Compound & Method & Remark & Density [g/cm³] \\
\hline
melt-quenched amorphous Si0.66La0.22Y0.12O1.83 & ML-r2SCAN+rVV10 & a learned potential made the glass & 3.72 \\
melt-quenched amorphous Si0.28Zr0.27Ti0.24Hf0.21O2 & ML-r2SCAN+rVV10 & a learned potential made the glass & 5.00 \\
melt-quenched amorphous Al0.56Ta0.24Hf0.2O1.84 & ML-r2SCAN+rVV10 & a learned potential made the glass & 6.12 \\
melt-quenched amorphous Ge0.34Sb0.19Te0.18Se0.29 & ML-r2SCAN+rVV10 & a learned potential made the glass & 5.28 \\
amorphous Sn57In40Ge3 oxide & ML-r2SCAN+rVV10 & a learned potential made the glass & 6.65 \\
melt-quenched amorphous GeMgOxNy (Ge:Mg = 65:35, O:N = 74:26) & ML-r2SCAN+rVV10 & a learned potential made the glass & 4.21 \\
amorphous (SiO$_2$)$_{0.939}$(TiO$_2$)$_{0.041}$(La$_2$O$_3$)$_{0.02}$ & ML-r2SCAN+rVV10 & a learned potential made the glass & 2.42 \\
amorphous Co74Nb13Si13 & ML-DFT-r2SCAN & a learned potential made the glass & 8.36 \\
melt-quenched amorphous Al0.51Hf0.49O1.745 & ML-r2SCAN+rVV10 & a learned potential made the glass & 6.82 \\
amorphous Ta80Nb13Mg7 oxide & ML-r2SCAN+rVV10 & a learned potential made the glass & 6.93 \\
melt-quenched amorphous WAlNbOxNy (W:Al:Nb = 62:28:10, O:N = 91:9) & ML-r2SCAN+rVV10 & a learned potential made the glass & 5.23 \\
melt-quenched amorphous Ga0.55In0.39Zn0.06O1.47 & ML-r2SCAN+rVV10 & a learned potential made the glass & 5.97 \\
amorphous Ta56Al33Zn11 oxide & ML-r2SCAN+rVV10 & a learned potential made the glass & 6.43 \\
amorphous Sn63In18Al12Zn7 oxide & ML-r2SCAN+rVV10 & a learned potential made the glass & 6.31 \\
melt-quenched amorphous Ga0.69In0.21Zn0.1O1.45 & ML-r2SCAN+rVV10 & a learned potential made the glass & 5.65 \\
melt-quenched amorphous Bi0.88Pb0.12O1.44 & ML-r2SCAN+rVV10 & a learned potential made the glass & 8.28 \\
amorphous Mn53La37Zr5Te5 oxide & ML-r2SCAN+rVV10 & a learned potential made the glass & 5.33 \\
a-Cu0.61Ta0.2Ru0.19 & ML-DFT-r2SCAN & a learned potential made the glass & 11.43 \\
amorphous Fe47Ta15P28Si10 & ML-DFT-r2SCAN & a learned potential made the glass & 8.46 \\
melt-quenched amorphous Sr0.88Ti0.12O1.12 & ML-r2SCAN+rVV10 & a learned potential made the glass & 4.36 \\
melt-quenched amorphous Ta0.43Ga0.3Bi0.27O1.93 & ML-r2SCAN+rVV10 & a learned potential made the glass & 7.36 \\
melt-quenched amorphous Ge0.09Sb0.66Te0.1S0.15 & ML-r2SCAN+rVV10 & a learned potential made the glass & 5.62 \\
a-Fe0.85B0.04P0.11 & ML-DFT-r2SCAN & a learned potential made the glass & 7.29 \\
melt-quenched amorphous Hf0.57Zr0.31La0.08Si0.04O1.96 & ML-r2SCAN+rVV10 & a learned potential made the glass & 7.70 \\
amorphous Al45Si32Co12Zr11 oxynitride with 34% N & ML-r2SCAN+rVV10 & a learned potential made the glass & 3.53 \\
amorphous Al42La35Si23 oxide & ML-r2SCAN+rVV10 & a learned potential made the glass & 4.30 \\
melt-quenched amorphous InPbAlOxNy (In:Pb:Al = 76:20:4, O:N = 39:61) & ML-r2SCAN+rVV10 & a learned potential made the glass & 6.90 \\
amorphous Ge15Te39S46 & ML-r2SCAN+rVV10 & a learned potential made the glass & 4.05 \\
melt-quenched amorphous Ga0.15As0.34Te0.08Se0.43 & ML-r2SCAN+rVV10 & a learned potential made the glass & 4.72 \\
melt-quenched amorphous Sn0.15Sb0.43Te0.38Se0.04 & ML-r2SCAN+rVV10 & a learned potential made the glass & 6.04 \\
amorphous P43Zr31La26 oxide & ML-r2SCAN+rVV10 & a learned potential made the glass & 4.47 \\
amorphous La34Co33Al18P15 oxide & ML-r2SCAN+rVV10 & a learned potential made the glass & 5.00 \\